# A fitted model's guesses for real and hypothetical materials (not first-principles results)

Calculations on the ML SnS/Td-WTe₂ interface with ML-r²SCAN+rVV10 yield a unrelaxed work of separation of 0.32 J/m².
Calculations on lanthanum gallate [P6₃/mmc] with ML-DFT-r2SCAN yield an electronic permittivity of 4.25.
With ML-DFT-r2SCAN, we obtain for BaCu8Te6S [F-43m] a formation energy of -0.29 eV/atom.
Calculations on the Al₀.₇₅Ga₀.₂₅As₀.₉₃₇₅P₀.₀₆₂₅–In₀.₅Al₀.₅As₀.₈₇₅Sb₀.₁₂₅ heterointerface, coherently strained to (110)-oriented InP with ML-HSE06 with spin–orbit coupling (remark: this method failed a lab check) yield a hole barrier from the first layer into the second of -0.22 eV.
Calculations on Mo1 Sn2 Zr8 [Immm] with ML-optB86b-vdW yield a formation energy of -0.23 eV/atom.
With ML-DFT-r2SCAN, we obtain for K4Li4Zn4P8Se21O7 [P21/c] (temperature: 300) a mean lattice thermal conductivity with one isotope of each element at 300 K by the Boltzmann equation in r2SCAN of 0.40 W/(m K).
Calculations on Bi2 O1 Sr4 [P2₁/c] with ML-r²SCAN+rVV10 yield a hole mass of 0.49 m_e.
With ML-DFT-r2SCAN, we obtain for Ag1 As1 Ga2 Se2 [Cmc2₁] a mean electron effective mass of 0.074 m_e.